# Properties predicted by machine learning (not simulated directly)

GaAl3N4 (Pmn21); ML-r2SCAN shifted to the HSE06 gap; refractive index nc at 589 nm: 2.1